Estimated by a model fitted to DFT

Crystal & Symmetry & System & Method & Remark & Result \\
\hline
m-ZrO$_{2}$ & - & In-for-Zr substitution adjacent to a Sn-for-Zr substitution (In$_\text{Zr}$–Sn$_\text{Zr}$) & ML-estimated HSE06 hybrid DFT & - & E$_{b}$ for In$_\text{Zr}^{0}$ + Sn$_\text{Zr}^{0}$ → (In$_\text{Zr}$–Sn$_\text{Zr}$)$^{0}$ (isolated defects minus complex) 0.15 eV \\
ZnS & F$\bar{4}$3m, #216 & interstitial Mo (Mo$_\text{i}$) diffusion, zinc-blende, net charge 0 & ML-predicted r2SCAN meta-GGA & - & migration barrier 1.02 eV \\
monoclinic HfO$_{2}$ & P2$_{1}$/c, #14 & Fe interstitial adjacent to the H interstitial (Fe$_\text{i}$–H$_\text{i}$) & ML-predicted HSE06 hybrid DFT & shallow levels aren't counted & (+2/+3) thermodynamic transition level above the valence band edge 2.19 eV \\
diamond cubic Si & - & substitutional Pd impurity adjacent to the Cl interstitial (Pd$_\text{Si}$–Cl$_\text{i}$) & surrogate HSE06 hybrid DFT & shallow levels aren't counted & (-1/0) thermodynamic transition level above the valence band edge 0.98 eV \\
GaN & P6$_{3}$mc, #186 & interstitial O (O$_\text{i}$) diffusion, wurtzite, doubly positive & ML-predicted r2SCAN meta-GGA & - & migration barrier 2.06 eV \\
Si2N2O & Cmc21 & P on N's site next to interstitial K & ML-estimated HSE06 hybrid DFT & - & E$_{b}$ for P$_\text{N}^{0}$ + K$_\text{i}^{-1}$ → (P$_\text{N}$–K$_\text{i}$)$^{-1}$ (isolated defects minus complex) 1.02 eV \\
rutile TiO$_{2}$ & - & Ga-for-Ti substitution adjacent to an Y-for-Ti substitution (Ga$_\text{Ti}$–Y$_\text{Ti}$) & ML-HSE06 hybrid DFT & shallow levels aren't counted & (0/+1) thermodynamic transition level above the valence band edge 0.32 eV \\
4H-SiC & - & Cl interstitial adjacent to the Cu interstitial (Cl$_\text{i}$–Cu$_\text{i}$) & ML-predicted HSE06 hybrid DFT & - & E$_{b}$ for neutral pair from neutral constituents (isolated defects minus complex) 2.21 eV \\
ZrSiO$_{4}$ & I4$_{1}$/amd, #141 & interstitial S (S$_\text{i}$) diffusion, zircon-type, net charge 0 & estimated HSE06 hybrid DFT & - & migration barrier 0.53 eV \\
zinc-blende GaAs & F$\bar{4}$3m, #216 & Cl-for-As substitution adjacent to an In-for-Ga substitution (Cl$_\text{As}$–In$_\text{Ga}$) & ML-estimated HSE06 hybrid DFT & - & E$_{b}$ for Fermi level at the valence band maximum (isolated defects minus complex) 0.2 eV \\
tetragonal SrTiO$_{3}$ & - & Hf-for-Ti substitution adjacent to the Ti self-interstitial (Hf$_\text{Ti}$–Ti$_\text{i}$) & ML-estimated HSE06 hybrid DFT & shallow levels aren't counted & (+3/+4) thermodynamic transition level above the valence band edge 2.88 eV \\
cuprite (Cu$_{2}$O) & - & Cd-for-Cu substitution adjacent to a Mg-for-Cu substitution (Cd$_\text{Cu}$–Mg$_\text{Cu}$) & estimated HSE06 hybrid DFT & - & E$_{b}$ for Fermi level in the middle of the gap (isolated defects minus complex) -0.16 eV \\